# A fitted model's guesses for real and hypothetical materials

[ML-HSE06 + SOC] GaAs/Zn0.75Mg0.25S0.375Se0.625 on GaAs(110) (remark: this method failed a lab check): electron barrier from the first layer into the second = 0.09 eV
[ML-HSE06 + SOC] interface of InₓGa₁₋ₓAs (x = 0.0625) with Si₁₋ₓGeₓ (x = 0.875), (001) orientation, at the in-plane lattice constant of GaAs (remark: this method failed a lab check): electron barrier from the first layer into the second = 0.11 eV
[ML-HSE06 + SOC] Sn/Si0.9375Sn0.0625 on Si0.3125Ge0.6875(001) (remark: this method failed a lab check): electron barrier from the first layer into the second = -0.46 eV
[ML-HSE06 + SOC] interface of InₓGa₁₋ₓAs (x = 0.5625) with InP, (001) orientation, at the in-plane lattice constant of In₀.₂₅Ga₀.₇₅As (remark: this method failed a lab check): electron barrier from the first layer into the second = 0.29 eV